Estimated by a model fitted to DFT

With ML-predicted r²SCAN+rVV10, we obtain for hexagonal Cr2AlC (0001) on top of cubic VH2 (111) a separation work of 4.46 J/m^2.
Calculations on fcc Cu (100) on top of orthorhombic Ca2Sn (001) with ML-predicted r²SCAN+rVV10 (remark: this method failed a lab check: work of separation) yield a separation work of 1.9 J/m^2.
Calculations on tetragonal K2MgH4 (001) on top of cubic SrTiO3 (100) with ML-predicted r²SCAN+rVV10 yield a separation work of 1.72 J/m^2.
Calculations on Pm-3n Mo3Ga(111) on I4/mmm MoSi2(110) with ML-predicted r²SCAN+rVV10 yield a separation work of 4.16 J/m^2.
With ML-predicted r²SCAN+rVV10, we obtain for orthorhombic W2C (101) on top of tetragonal Th2N2Te (101) (remark: this method failed a lab check: work of separation) a separation work of 2.45 J/m^2.
Calculations on hexagonal C (0001) on top of monoclinic As2Se3 (010) with ML-predicted r²SCAN+rVV10 (remark: this method failed a lab check: work of separation) yield a separation work of 0.25 J/m^2.
With ML-predicted r²SCAN+rVV10, we obtain for monoclinic TiO (20-1) on top of cubic Pd3Sn (100) a separation work of 3.13 J/m^2.
With ML-predicted r²SCAN+rVV10, we obtain for cubic LaPd3 (111) on top of cubic La (111) a separation work of 2.28 J/m^2.
Calculations on hexagonal NbN (10-11) on top of hexagonal PdTe (10-10) with ML-predicted r²SCAN+rVV10 yield a separation work of 2.56 J/m^2.
Calculations on Cc Cu2GeSe3(010) on F-43m TmNiSb(110) with ML-predicted r²SCAN+rVV10 yield a separation work of 1.64 J/m^2.
With ML-predicted r²SCAN+rVV10, we obtain for monoclinic AlNbO4 (110) on top of monoclinic Zn2V2O7 (021) a separation work of 1.17 J/m^2.
Calculations on rhombohedral MoS2 (0001) on top of orthorhombic AlInN2 (010) [wurtzite (10-10)] with ML-predicted r²SCAN+rVV10 yield a separation work of 0.66 J/m^2.
With ML-predicted r²SCAN+rVV10, we obtain for orthorhombic Sr2Nb2O7 (010) on top of orthorhombic Sb2S3 (100) a separation work of 0.29 J/m^2.
With ML-predicted r²SCAN+rVV10, we obtain for half-Heusler HoAuSn (110) on top of tetragonal CuInSe2 (110) a separation work of 1.4 J/m^2.
With ML-predicted r²SCAN+rVV10, we obtain for cubic Nb3Sn (110) on top of orthorhombic Cr3C2 (001) a separation work of 4.67 J/m^2.
Calculations on cubic FeRh (100) on top of tetragonal NbAs (001) with ML-predicted r²SCAN+rVV10 yield a separation work of 4.39 J/m^2.